# ML estimates

At the ML-r²SCAN with HSE06 band edges level, the YCu2/GaN(000-1) interface (remark: this method failed a lab check) shows an electron barrier of 0.71 eV. According to ML-r²SCAN with HSE06 band edges, BeAu on 6H-SiC(0001) (remark: this method failed a lab check) has an electron barrier of 1.31 eV. According to ML-r²SCAN with HSE06 band edges, the Sc/AlGaN2(000-1) interface (remark: this method failed a lab check) has an electron barrier of 1.08 eV. According to ML-r²SCAN with HSE06 band edges, the Pd3B/InGaAs2(001) interface (remark: this method failed a lab check) has an electron barrier of 0.05 eV. At the ML-r²SCAN with HSE06 band edges level, the VPt3/AlN(000-1) interface (remark: this method failed a lab check) shows an electron barrier of 2.88 eV. At the ML-r²SCAN with HSE06 band edges level, the ErPt3/GaAs(001) interface (remark: this method failed a lab check; 4f levels left out) shows an electron barrier of 0.61 eV. At the ML-r²SCAN with HSE06 band edges level, the Nb3Pt/CdSe(000-1) interface (remark: this method failed a lab check) shows an electron barrier of 0.20 eV. At the ML-r²SCAN with HSE06 band edges level, the Y2Au/6H-SiC(000-1) interface (remark: this method failed a lab check) shows an electron barrier of 1.66 eV. At the ML-r²SCAN with HSE06 band edges level, the NiSi2/AlGaN2(0001) interface (remark: this method failed a lab check) shows an electron barrier of 1.35 eV. At the ML-r²SCAN with HSE06 band edges level, the PdCu/AlN(0001) interface (remark: this method failed a lab check) shows an electron barrier of 2.73 eV. According to ML-r²SCAN with HSE06 band edges, the NiSi/Ge(001) interface (remark: this method failed a lab check) has an electron barrier of 0.58 eV. At the ML-r²SCAN with HSE06 band edges level, VZn3 on AlGaN2(000-1) (remark: this method failed a lab check) shows an electron barrier of 2.57 eV. According to ML-r²SCAN with HSE06 band edges, the Re2P/AlGaAs2(001) interface (remark: this method failed a lab check) has an electron barrier of 0.93 eV. According to ML-r²SCAN with HSE06 band edges, the V5Si3/AlGaN2(000-1) interface (remark: this method failed a lab check) has an electron barrier of 1.58 eV. At the ML-r²SCAN with HSE06 band edges level, Y5Ge3 on ZnSe(001) (remark: this method failed a lab check) shows an electron barrier of 0.44 eV. According to ML-r²SCAN with HSE06 band edges, the MoAl5/c-BN(001) interface (remark: this method failed a lab check) has an electron barrier of 2.85 eV.